Machine-learning estimates, not calculations

## Au(111) [Fm3̄m]/RuAl(100) [Pm3̄m] junction
estimated r2SCAN+rVV10 results
ideal work of separation (W_sep): 3.3 J m⁻²

## BiOF(001) [P4/nmm]/BiVO₄(010) [C2/c] junction
estimated r2SCAN+rVV10 results
ideal work of separation (W_sep): 0.7 J m⁻²

## ScSb(100) [Fm3̄m]/Cu₃Al(001) [Pmmn] junction
estimated r2SCAN+rVV10 results
ideal work of separation (W_sep): 1.8 J m⁻²

## HfRu(110) [Pm3̄m]/RbCaF₃(110) [Pm3̄m] junction
estimated r2SCAN+rVV10 results
remark: this method failed a lab check: work of separation
ideal work of separation (W_sep): 1 J m⁻²